Rough figures, taken from calculations and perturbed at random

m-HfO2, N-Sc pair (N_O–Sc_Hf)
functional: approximate HSE06
binding energy (positive if they attract) (Fermi level at the conduction band's bottom): -0.16 eV

GaSb, Ga-Ga pair (Ga_Sb–Ga_Sb)
functional: approximate HSE06
remark: Ga_Sb(0) may not be converged
binding energy (positive if they attract) (between neutral defects): -0.06 eV

alpha-quartz SiO2 [P3221, trigonal], S-vacancy pair (S_O–V_O)
functional: approximate HSE06
remark: S_O–v_O(+2) has rearranged away from the named sites; S_O–v_O(+2) may not be converged
transition level above valence band (+2/0): 2.89 eV

wurtzite AlN [P63mc], Ge on Al's site next to interstitial H
functional: approximate HSE06
transition level above valence band (0/-2): 5.19 eV

bulk 2H-WSe2 [P63/mmc, hexagonal], P diffusing interstitially, charge state 0, unpaired electrons: 1
functional: approximate r2SCAN
migration barrier (within the (0 0 1) plane): 1.63 eV

GaAs, Ga-Mg pair (Ga_As–Mg_Ga)
functional: approximate HSE06
binding energy (positive if they attract) (Ga_As(+1) + Mg_Ga(-1) + 3 h⁺ → Ga_As–Mg_Ga(+3)): 0.93 eV

Ge, Ru diffusing interstitially, charge state 0, unpaired electrons: 2
functional: approximate r2SCAN
migration barrier (in all three dimensions): 0.7 eV

bixbyite In2O3 [Ia-3, cubic], V_In-mediated Hf_In diffusion, charge state -2
functional: approximate r2SCAN
migration barrier (in all three dimensions): 3.54 eV

ZrO2 [P21/c], N migration by the vacancy mechanism, monoclinic, on O's site, paired with a vacancy of O, charge -1
functional: approximate r2SCAN
migration barrier (along [0 1 0]): 2.62 eV

diamond (C), As-vacancy complex (As_C–V_C)
functional: approximate HSE06
binding energy (positive if they attract) (between neutral defects): 10.07 eV

4H-SiC [P63mc], Mg on Si's site next to a vacancy of C
functional: approximate HSE06
transition level below conduction band (0/-1): 1.04 eV

GaN, N-N pair (N_i–N_i)
functional: approximate HSE06
binding energy (positive if they attract) (Fermi level at the conduction band's bottom): 0.31 eV

ZnTe, Al-Cl pair (Al_Zn–Cl_Te)
functional: approximate HSE06
remark: the host may rearrange around Al_Zn–Cl_Te(0); Al_Zn–Cl_Te can rearrange into a lower defect
transition level below conduction band (+2/0): 0.61 eV

tetragonal HfSiO4 [I41/amd, tetragonal], Si-Y pair (Si_Hf–Y_Hf)
functional: approximate HSE06
binding energy (positive if they attract) (between neutral defects): 0.57 eV

AlAs, O-vacancy pair (O_As–V_Al)
functional: approximate HSE06
transition level above valence band (+1/0): 0.08 eV

MgO [Fm-3m], B on Mg's site next to Ti on Mg's site
functional: approximate HSE06
remark: B_Mg–Ti_Mg(-2) has rearranged away from the named sites; the host may rearrange around B_Mg–Ti_Mg(-2); some electrons of B_Mg–Ti_Mg(-2) may be the host's own; B_Mg–Ti_Mg can rearrange into a lower defect
transition level below conduction band (-1/-2): 0.74 eV

zincblende ZnS, Na-H pair (Na_Zn–H_i)
functional: approximate HSE06
binding energy (positive if they attract) (Na_Zn(-1) + H_i(+1) → Na_Zn–H_i(0)): 0.7 eV

anatase TiO2, Y-vacancy pair (Y_Ti–V_O)
functional: approximate HSE06
remark: Y_Ti–v_O(+1) is lower with its parts further apart
transition level above valence band (+2/+1): 0.71 eV

A-La2O3, Al-F pair (Al_La–F_O)
functional: approximate HSE06
transition level above valence band (+1/0): 4.83 eV

sapphire (Al2O3), Si-vacancy pair (Si_Al–V_O)
functional: approximate HSE06
remark: Si_Al–v_O(-3) can rearrange into a lower defect; Si_Al–v_O can rearrange into a lower defect
transition level below conduction band (-2/-3): 0.51 eV

BN [F-43m], Si on B's site next to interstitial H
functional: approximate HSE06
binding energy (positive if they attract) (between neutral defects): 4.38 eV

rhombohedral YOF [R-3m, rhombohedral], Zn diffusing interstitially, charge state 0
functional: approximate r2SCAN
migration barrier (within the (0 0 1) plane): 0.88 eV

ZnO, N-S pair (N_O–S_O)
functional: approximate HSE06
remark: N_O–S_O can rearrange into a lower defect
binding energy (positive if they attract) (between neutral defects): -0.24 eV

monoclinic ordered Hf0.5Zr0.5O2 [Pc, monoclinic], Mg-Ta pair (Mg_Hf–Ta_Hf), ordered alloy structure
functional: approximate HSE06
remark: the host may rearrange around Mg_Hf–Ta_Hf(+2); the host may rearrange around Mg_Hf(+1); a lower state of Mg_Hf(+1) may be missing
binding energy (positive if they attract) (Mg_Hf(+1) + Ta_Hf(+1) → Mg_Hf–Ta_Hf(+2)): 0.25 eV

zircon (ZrSiO4), oxygen–zirconium divacancy (V_O–V_Zr)
functional: approximate HSE06
remark: the host may rearrange around v_Zr(0)
binding energy (positive if they attract) (between neutral defects): 6.04 eV

β-Ga2O3 [C2/m, monoclinic], H-O pair (H_i–O_i)
functional: approximate HSE06
transition level above valence band (+2/+1): 0.96 eV

zincblende BAs [F-43m, cubic], Fe diffusing interstitially, charge state 0, unpaired electrons: 2
functional: approximate r2SCAN
migration barrier (in all three dimensions): 1.69 eV

alpha-quartz GeO2 [P3121, trigonal], Al-N pair (Al_Ge–N_O)
functional: approximate HSE06
binding energy (positive if they attract) (Fermi level at mid-gap): 0.08 eV

CuAu-I ordered In0.5Ga0.5As [P-4m2, tetragonal], Si-vacancy pair (Si_Ga–V_As), ordered alloy structure
functional: approximate HSE06
transition level below conduction band (+2/+1): 0.3 eV

C-type Sc2O3, N-N pair (N_O–N_O)
functional: approximate HSE06
binding energy (positive if they attract) (N_O(-1) + N_O(-1) → N_O–N_O(-2)): -0.74 eV

Si, Ge-N pair (Ge_Si–N_Si)
functional: approximate HSE06
binding energy (positive if they attract) (Fermi level at the conduction band's bottom): 0.02 eV